Estimated by a model fitted to DFT

With estimated hybrid DFT (HSE06), we obtain for the F<sub>O</sub>-P<sub>Hf</sub> associate in monoclinic hafnia (space group P2<sub>1</sub>/c) a complex binding energy for F<sub>O</sub>′ + P<sub>Hf</sub>′′′ -> (F<sub>O</sub>–P<sub>Hf</sub>)′′′′ (isolated defects minus complex) of 1.66 eV. Calculations on the Ge<sub>Si</sub>-Se<sub>Si</sub> associate in 4H-silicon carbide with ML-predicted hybrid DFT (HSE06) yield a complex binding energy for Ge<sub>Si</sub><sup>×</sup> + Se<sub>Si</sub><sup>•</sup> -> (Ge<sub>Si</sub>–Se<sub>Si</sub>)<sup>•</sup> (isolated defects minus complex) of -0.01 eV. With ML-hybrid DFT (HSE06), we obtain for C on O's site next to a vacancy of Al in alpha-Al2O3 (space group R-3c) a complex binding energy for C<sub>O</sub><sup>•••</sup> + V<sub>Al</sub><sup>×</sup> -> (C<sub>O</sub>–V<sub>Al</sub>)<sup>•••</sup> (isolated defects minus complex) of 7.51 eV.